Formula, Space group, Functional, Estimated bandgap [eV]
MgGe5Os4, Amm2, ML-r²SCAN, 0.0